# Properties predicted by machine learning for possibly hypothetical materials (not first-principles results)

Formula, Symmetry, Case, Functional, Remark, Trap level E_t − E_v (0/−) [eV]
MgBe3Ge4As5P3, I-4, Fe on As's site, ML-DD-RSH-CAM, further charges may be stable, 0.55
BaC₂, I4/mcm, B atom occupying a C lattice site (B_C), ML-r2SCAN meta-GGA, further charges may be stable, 2.59
Zn4O3S, R3m, N on S's site, ML-HSE06 hybrid DFT, further charges may be stable, 0.83
ZnAs, Pbca, Mo on As's site, ML-HSE06 hybrid DFT, further charges may be stable, 0.46
MgSe, P63mc, N on Se's site, ML-HSE06 hybrid DFT, further charges may be stable, 0.83
BaSrTiSiP4, Cmc21, Si on P's site, ML-r2SCAN with HSE06 band edges, further charges may be stable, 0.62
CaO, Fm-3m, Ni atom occupying a Ca lattice site (Ni_Ca), ML-HSE06 hybrid DFT, further charges may be stable, 3.76
CaH₂P₂O₇, C2/c, N atom occupying an O lattice site (N_O), ML-HSE06 hybrid DFT, further charges may be stable, 2.56
BeTe, P6₃mc, interstitial H atom (Hᵢ), ML-r2SCAN with HSE06 band edges, further charges may be stable, 0.74
SnIn₂ZnO₆, P4₂/mnm, In vacancy (V_In), ML-r2SCAN with HSE06 band edges, further charges may be stable, 1.46
FeNdBaO₄, P2₁2₁2₁, Fe vacancy (V_Fe), ML-r2SCAN with HSE06 band edges, further charges may be stable; 4f levels left out, 1.58
MgSnAsP, I212121, O on P's site, ML-r2SCAN+rVV10 with HSE06 band edges, further charges may be stable, 0.90
ZnScInS4, Imma, S vacancy, ML-DD-RSH-CAM, further charges may be stable, 2.47
Ca₃Ge₂As₄, P2₁/c, As vacancy (V_As), ML-r2SCAN+rVV10 with HSE06 band edges, further charges may be stable, 1.19
CoPS, P2₁/c, S vacancy (V_S), ML-DD-RSH-CAM, further charges may be stable, 0.83
GaTaO4, P2/c, Pt on Ta's site, ML-HSE06 hybrid DFT, further charges may be stable, 1.41
Sn₅Te₄S, Imm2, S vacancy (V_S), ML-HSE06 hybrid DFT, further charges may be stable, 0.00
Au₂Ni₄BaO₈, I4/mmm, Ba antisite on the Au site (Ba_Au), ML-HSE06 hybrid DFT, further charges may be stable, 0.86
SiAs2S5, P21/c, Si on As's site, ML-r2SCAN+rVV10 with HSE06 band edges, further charges may be stable, 1.54
Ga₂GeS₄, Pnma, Ga antisite on the Ge site (Ga_Ge), ML-r2SCAN with HSE06 band edges, further charges may be stable, 1.12
Bi₂Si₃O₉, P6₃/m, Zn atom occupying a Si lattice site (Zn_Si), ML-r2SCAN with HSE06 band edges, further charges may be stable, 1.05
Mg₃P₂, P4₂/nmc, Li atom occupying a Mg lattice site (Li_Mg), ML-r2SCAN+rVV10 with HSE06 band edges, further charges may be stable, 0.37
C₄H₅CdN₂O₄P, P2₁/c, C antisite on the P site (C_P), ML-DD-RSH-CAM, further charges may be stable, 3.41
Hf2Pt2GaSb, I-42d, Sb vacancy, ML-HSE06 hybrid DFT, further charges may be stable, 0.78
Rb₃GePSe₇, P-1, Hg atom occupying a Se lattice site (Hg_Se), ML-r2SCAN+rVV10 with HSE06 band edges, further charges may be stable, 1.86
BaOsF6, R-3, interstitial F, ML-HSE06 hybrid DFT, further charges may be stable, 1.17
half-Heusler RuTaSb, -, C atom occupying a Sb lattice site (C_Sb), ML-HSE06 hybrid DFT, further charges may be stable, 0.56
Al4Sn2BrCl3O12F4, I41/amd, P on O's site, ML-r2SCAN with HSE06 band edges, further charges may be stable, 2.79
Cs2NaInP2, Ibam, P vacancy, ML-HSE06 hybrid DFT, further charges may be stable, 1.60
MgGeAsP, I2₁2₁2₁, P vacancy (V_P), ML-HSE06 hybrid DFT, further charges may be stable, 0.86
Bi₃Y₁₇HF₅₉, Pm, vanadium atom occupying a Bi lattice site, ML-HSE06 hybrid DFT, further charges may be stable, 4.56
TiAu₂K₂Te₄, C222, interstitial H atom (Hᵢ), ML-HSE06 hybrid DFT, further charges may be stable, 0.69